Predictions of a model fitted to DFT for possibly hypothetical materials (not simulated directly)

In0.0625Ga0.9375As0.6875Sb0.3125/Ga0.375In0.625As heterojunction, strained to InAs0.5P0.5 (001) by ML-HSE06 + SOC (remark: this method failed a lab check) → conduction-band edge of In0.625Ga0.375As above that of In0.0625Ga0.9375As0.6875Sb0.3125 -0.3 eV
Al0.875Ga0.125As/AlAs0.8125P0.1875 on GaAs(001) by ML-HSE06 + SOC (remark: this method failed a lab check) → conduction-band edge of AlAs0.8125P0.1875 above that of Al0.875Ga0.125As -0.2 eV
AlP0.625As0.375/In0.4375Al0.5625As0.4375P0.5625 heterojunction, strained to AlAs0.375P0.625 (001) by ML-HSE06 + SOC (remark: this method failed a lab check) → conduction-band edge of In0.4375Al0.5625As0.4375P0.5625 above that of AlAs0.375P0.625 0.2 eV
InP0.5625As0.4375/Ga0.6875In0.3125As heterojunction, strained to GaAs (110) by ML-HSE06 + SOC (remark: this method failed a lab check) → conduction-band edge of In0.3125Ga0.6875As above that of InAs0.4375P0.5625 0.1 eV
AlP0.0625As0.9375/Ga0.75Al0.25P heterojunction, strained to AlP (001) by ML-HSE06 + SOC (remark: this method failed a lab check) → conduction-band edge of Al0.25Ga0.75P above that of AlAs0.9375P0.0625 0.3 eV
Mg0.0625Cd0.125Zn0.8125O/Mg0.1875Cd0.125Zn0.6875O heterojunction, strained to GaN (10−10) by ML-HSE06 + SOC (remark: this method failed a lab check) → conduction-band edge of Mg0.1875Cd0.125Zn0.6875O above that of Mg0.0625Cd0.125Zn0.8125O 0.1 eV
In0.9375Ga0.0625P0.5Sb0.5/Al0.6875Ga0.3125Sb on InP(001) by ML-HSE06 + SOC (remark: this method failed a lab check) → conduction-band edge of Al0.6875Ga0.3125Sb above that of In0.9375Ga0.0625P0.5Sb0.5 0.5 eV
In0.875Al0.125As0.5625P0.4375/GaSb0.75As0.25 heterojunction, strained to InP (001) by ML-HSE06 + SOC (remark: this method failed a lab check) → conduction-band edge of GaAs0.25Sb0.75 above that of In0.875Al0.125As0.5625P0.4375 0.4 eV
In0.5Al0.5As0.5625Sb0.4375/In0.9375Al0.0625As0.9375Sb0.0625 heterojunction, strained to GaSb (001) by ML-HSE06 + SOC (remark: this method failed a lab check) → conduction-band edge of In0.9375Al0.0625As0.9375Sb0.0625 above that of In0.5Al0.5As0.5625Sb0.4375 -0.8 eV
GaAs0.5625P0.4375/In0.5625Al0.1875Ga0.25As0.8125P0.1875 on GaAs(001) by ML-HSE06 + SOC (remark: this method failed a lab check) → conduction-band edge of In0.5625Al0.1875Ga0.25As0.8125P0.1875 above that of GaAs0.5625P0.4375 -0.4 eV
InSb0.125As0.875/In0.5625Al0.125Ga0.3125As0.25Sb0.75 heterojunction, strained to In0.3125Ga0.6875Sb (001) by ML-HSE06 + SOC (remark: this method failed a lab check) → conduction-band edge of In0.5625Al0.125Ga0.3125As0.25Sb0.75 above that of InAs0.875Sb0.125 0.6 eV
In0.4375Ga0.5625Sb/Al0.25Ga0.75As0.3125Sb0.6875 on InP(001) by ML-HSE06 + SOC (remark: this method failed a lab check) → conduction-band edge of Al0.25Ga0.75As0.3125Sb0.6875 above that of In0.4375Ga0.5625Sb 0.2 eV